Surrogate-model predictions

At the surrogate HSE06 level, B occupying one C site with Ga substituting for C as its nearest neighbour in 4H-SiC shows a binding energy (positive if they attract) (between neutral defects) of 1.28 eV.
At the ML-predicted HSE06 level, B substituting for In as a nearest neighbour of the C-on-O substitution in bixbyite In2O3 shows an energy gain upon B_In(0) + C_O(+2) → B_In–C_O(+2) of 2.04 eV.
At the ML-predicted HSE06 level, yttrium in place of one gallium atom paired with a Cr_i interstitial in wurtzite GaN shows a defect-pair binding energy for Y_Ga(0) + Cr_i(+3) → Y_Ga–Cr_i(+3) of 0.23 eV.
At the ML-HSE06 level, S on O's site next to Si on Al's site in α-Al2O3 shows a binding energy (positive if they attract) (Fermi level at the valence band's top) of -1.25 eV.
According to ML-predicted HSE06, the P_Be substitutional defect with an interstitial H atom as its nearest neighbour in wurtzite BeO has a binding energy for E_F pinned at mid-gap of 0.86 eV.
According to estimated HSE06, a single F interstitial adjacent to the Sc-on-Hf substitution in polar orthorhombic HfO2 has a binding energy of the complex formed via Sc_Hf(0) + F_i(+1) → Sc_Hf–F_i(+1) of 0.88 eV.
According to ML-HSE06, one In atom in place of a host Ga atom immediately neighbouring the Si-on-Ga substitution in zinc-blende GaAs has a binding energy (positive if they attract) (Fermi level at the valence band's top) of 0.02 eV.
According to ML-HSE06, Sr substituting for Ti in the first coordination shell of a single Hf atom replacing Ti in anatase TiO2 has a charge-neutral pair binding energy of -0.02 eV.
According to estimated HSE06, a Mg atom occupying a B site beside a C atom occupying a N site in h-BN (P63/mmc) has a binding energy associated with C_N(0) + Mg_B(0) → C_N–Mg_B(0) of 1.25 eV.
According to ML-estimated HSE06, the As_Ge-Ta_Ge pair in rutile GeO2 has a reaction energy gain for As_Ge(-1) + Ta_Ge(+1) → As_Ge–Ta_Ge(0) of 0.96 eV.
According to ML-predicted HSE06, a nearest-neighbor pair of a F_i interstitial and a Cu_Ga substitution in β-Ga2O3 (C2/m) has a complex binding energy for total charge 0 of 0.7 eV.
At the surrogate HSE06 level, the Be_Si-V_N complex in beta-Si3N4 shows a binding energy (Fermi level at the valence band's top) of 2.63 eV.
At the surrogate HSE06 level, Be replacing a Hf atom paired with interstitial Mn in HfZrO4 (Pc) (an ordered alloy) shows a binding energy for Be_Hf(-1) + Mn_i(+4) → Be_Hf–Mn_i(+3) of 3.71 eV.
At the ML-estimated HSE06 level, an extra, interstitial calcium atom beside nickel in place of one calcium atom in fluorite CaF2 shows a binding energy (positive if they attract) (between neutral defects) of 6.26 eV.
According to surrogate HSE06, substitutional Se on the O site and Be occupying one Si site side by side in α-quartz SiO2 has a reaction energy gain for Be_Si(+1) + Se_O(+2) → Be_Si–Se_O(+3) of 6.33 eV.
According to estimated HSE06, a complex of a single Si interstitial and a single Pd atom replacing Si at nearest-neighbour separation in silicon has a pair binding energy at total charge +1 of 2.34 eV.
At the ML-predicted HSE06 level, a complex of Re in place of one Al atom and Ti at an Al site in rhombohedral perovskite LaAlO3 shows a binding energy (positive if they attract) (Re_Al(+2) + Ti_Al(+1) → Re_Al–Ti_Al(+3)) of -0.12 eV.
At the ML-HSE06 level, Al on Zr's site next to interstitial Cl in zircon, ZrSiO4 shows a Fermi-level-dependent binding energy at the valence band's top of 1.24 eV.
According to estimated HSE06, the Sb_Ge-Na_i complex in α-Ge has a binding energy (positive if they attract) (between neutral defects) of -0.03 eV.
According to ML-estimated HSE06, substitutional arsenic on the zinc sublattice paired with titanium replacing a zinc atom in ZnTe (F-43m) has a neutral complex dissociation energy of 0.27 eV.
At the ML-estimated HSE06 level, a complex of tin at an aluminum site and a H_i interstitial in wurtzite AlN shows a binding energy with pair and constituents neutral of 3.39 eV.
At the estimated HSE06 level, Be at a Si site paired with Lu at a Si site in orthorhombic Si2N2O shows a charge-conserving binding energy for Be_Si(-1) + Lu_Si(0) → Be_Si–Lu_Si(-1) of 1.26 eV.
According to surrogate HSE06, the N interstitial and a single O vacancy side by side in ceria (CeO2) (Fm-3m) has a binding energy (positive if they attract) (Fermi level at mid-gap) of 0.74 eV.
At the ML-HSE level, a complex of Re substituting for W and vanadium at an interstitial site in 2H-tungsten diselenide shows a binding energy for (Re(W)–vanadium(i))⁰ formed from Re(W)⁰ + vanadium(i)⁰ (positive means attraction) of 0.84 eV.
According to ML-estimated HSE06, a single Mg atom replacing Zn directly beside Cd on the Zn sublattice in InGaZnO4 (P2/m) (an ordered alloy) has a neutral binding energy of 0.04 eV.
At the surrogate DFT-HSE06 level, interstitial K next to interstitial vanadium (V, which isn't a vacancy) in 2H-MoS2 (P63/mmc) shows a binding energy (positive if they attract) (K_i(+1) + vanadium_i(+1) → K_i–vanadium_i(+2)) of -0.23 eV.
At the ML-predicted HSE06 level, Fe on La's site next to a vacancy of La in hexagonal La2O3 shows a binding energy of the pair in charge state -3 of 0.25 eV.
At the surrogate HSE06 level, Bi on C's site next to interstitial K in diamond shows a binding energy (attraction positive) for Bi_C(-1) + K_i(+1) → Bi_C–K_i(0) of 1.78 eV.
According to ML-estimated HSE06, a complex of a vacancy on the As site and a F interstitial in cubic BAs (F-43m) has an energy lowering upon pairing, v_As(+1) + F_i(+1) → v_As–F_i(+2) of 2.36 eV.
According to surrogate HSE06, a complex of C in place of one Ga atom and W in place of one Ga atom in zinc-blende GaSb (F-43m) has a binding energy for C_Ga(+1) + W_Ga(+1) → C_Ga–W_Ga(+2) of 0.01 eV.
According to estimated HSE06, the first-neighbour pair formed by Y occupying one In site and Sn occupying one In site in zinc-blende InP (F-43m) has a binding energy (positive if they attract) (between neutral defects) of 0 eV.